Estimates, from a fitted model

# ML-estimated transverse sound velocity [km s⁻¹]; ML-estimated incompressibility [gigapascals]; ML-estimated melting point T_m [K]; ML-estimated Debye temperature [kelvin]
CoVTe2, 1.9, 47, 1200, 200
Eu7Cu44P23, 2.4, 110, 1300, 290